Estimates for ideal, clean interfaces

{"formula": "P63/mmc Tb(0001) on Pnma IrSi(010)", "xc": "ML-predicted r2SCAN+rVV10", "separation work [J m⁻²]": 4.2}
{"formula": "cubic PaIr3(111) with a tetragonal Sr2Nb5O9(001) overlayer", "xc": "ML-predicted r2SCAN+rVV10", "separation work [J m⁻²]": 2.1}